Within ML-DFT-r2SCAN, a-Ga8S19Sn73 (remark: a learned potential made the glass) is found to have a dielectric constant κ (static) of 28.

Within ML-DFT-r2SCAN, a-Si0.48Ta0.29Hf0.23O2.145 (remark: a learned potential made the glass) is found to have a dielectric constant κ (static) of 9.

Within ML-DFT-r2SCAN, a-Sn0.42Te0.29Al0.22In0.07O1.855 (remark: a learned potential made the glass) is found to have a dielectric constant κ (static) of 14.

a-Ge43Se17Te40 was studied in ML-DFT-r2SCAN (remark: a learned potential made the glass), where its dielectric constant κ (static) equals 24.

Within ML-DFT-r2SCAN, amorphous Ta58Sc42 oxynitride with 13% N (remark: a learned potential made the glass) is found to have a dielectric constant κ (static) of 22.

a-As8Se66Y26 was studied in ML-DFT-r2SCAN (remark: a learned potential made the glass), where its dielectric constant κ (static) equals 18.

amorphous Sb32Ge24Se44 was studied in ML-DFT-r2SCAN (remark: a learned potential made the glass), where its dielectric constant κ (static) equals 25.

a-Si0.94B0.06OxNy (N/(N+O) = 0.4) was studied in ML-DFT-r2SCAN (remark: a learned potential made the glass), where its dielectric constant κ (static) equals 5.4.

a-Al11S33Sb20Se36 was studied in ML-DFT-r2SCAN (remark: a learned potential made the glass), where its dielectric constant κ (static) equals 17.

a-Nb0.85La0.15O2.35 was studied in ML-DFT-r2SCAN (remark: a learned potential made the glass), where its dielectric constant κ (static) equals 24.

Within ML-DFT-r2SCAN, a-Fe14Ge36Te50 (remark: a learned potential made the glass) is found to have a dielectric constant κ (static) of 26.

Within ML-DFT-r2SCAN, amorphous Cu46Ge30Al15La9 oxide (remark: a learned potential made the glass) is found to have a dielectric constant κ (static) of 12.

a-Zn0.46In0.31Ga0.23O1.27 was studied in ML-DFT-r2SCAN (remark: a learned potential made the glass), where its dielectric constant κ (static) equals 14.

amorphous Sn79In11Hf6Ge4 oxide was studied in ML-DFT-r2SCAN (remark: a learned potential made the glass), where its dielectric constant κ (static) equals 15.

Within ML-DFT-r2SCAN, a-Ge20In38Sn5Te37 (remark: a learned potential made the glass) is found to have a dielectric constant κ (static) of 31.

Within ML-DFT-r2SCAN, a-Si0.68Ta0.32O2.16 (remark: a learned potential made the glass) is found to have a dielectric constant κ (static) of 6.7.